# Machine-learning estimates for materials that may not exist

We ran ML-r2SCAN+rVV10 with HSE06 band edges on trigonal SnSe2 (0001)/TiO2 (101) (I4_1/amd) and found that its VBO (SnSe2 − TiO2) is 2.0 eV.
We ran ML-r2SCAN+rVV10 with HSE06 band edges on cubic CaTe (100)/orthorhombic CaSO4 (010) and found that its VBO (CaTe − CaSO4) is 4.4 eV.
We ran ML-r2SCAN+rVV10 with HSE06 band edges on rhombohedral KSmS2 (0001)/tetragonal AuI (001) (remark: 4f levels left out) and found that its VBO (KSmS2 − AuI) is 0.8 eV.
When monoclinic HgCdO2 (100)/corundum-type Mg4Nb2O9 (0001) is calculated with ML-r2SCAN+rVV10 with HSE06 band edges, the VBO (HgCdO2 − Mg4Nb2O9) is 0.5 eV.